Rough figures, taken from calculations and perturbed at random

zinc-blende GaAs (F-43m), As on Ga's site next to S on As's site by approximate HSE06 => E_bind (neutral defects, positive = bound) 1.46 eV
diamond (carbon), v_C-v_C complex by approximate HSE06 => (2+/1+) CTL below the CBM 4.96 eV
wurtzite AlN (P63mc), S on N's site next to a vacancy of Al by approximate HSE06 (remark: S_N–v_Al can rearrange into a lower defect; v_Al can rearrange into a lower defect) => E_bind ((S_N–v_Al)¹⁻ from S_N¹⁺ + v_Al²⁻, positive = bound) 2.72 eV
HZO (Pc), N_O-Y_Zr complex, long-range-ordered alloy by approximate HSE06 => (0/2−) CTL above the VBM 2.43 eV
Ir (Fm-3m), Sn migration by the vacancy mechanism, fcc, on Ir's site, paired with a vacancy of Ir by approximate r2SCAN => migration energy (Em) for three-dimensional transport 2.83 eV
wurtzite gallium nitride, Be_Ga-Ca_Ga complex by approximate HSE06 (remark: the host may rearrange around Be_Ga–Ca_Ga(+1)) => E_bind ((Be_Ga–Ca_Ga)¹⁺ from Be_Ga⁰ + Ca_Ga¹⁺, positive = bound) 1.61 eV
4H-SiC (P63mc), Al on Si's site next to Cl on C's site by approximate HSE06 => E_bind ((Al_Si–Cl_C)²⁻ from Al_Si¹⁻ + Cl_C¹⁻, positive = bound) 0.81 eV
monoclinic ZrO2 (P21/c), Al on Zr's site next to N on O's site by approximate HSE06 (remark: the host may rearrange around Al_Zr–N_O(0)) => (2+/0) CTL above the VBM 2.58 eV
hafnon (hafnium silicate), Y_Hf-Hᵢ complex by approximate HSE06 => (1+/0) CTL above the VBM 0.28 eV
rutile tin dioxide (P4₂/mnm), Al_Sn-v_O complex by approximate HSE06 => E_bind ((Al_Sn–v_O)²⁺ from Al_Sn⁰ + v_O²⁺, positive = bound) 1.13 eV
Si2N2O (Cmc21), C migration by the interstitial mechanism, orthorhombic, charge -2 by approximate r2SCAN => migration barrier Em in the [0 0 1] direction 1.97 eV
rutile germanium dioxide, Al_Ge-Sb_Ge complex by approximate HSE06 => E_bind ((Al_Ge–Sb_Ge)⁰ from Al_Ge¹⁻ + Sb_Ge¹⁺, positive = bound) 0.67 eV